# A fitted model's guesses for materials that may not exist

| Compound | Space group | Theory | Electronic permittivity |
|---|---|---|---|
| Ba2OBr2 | Ibam | ML-HSE06 | 3.2 |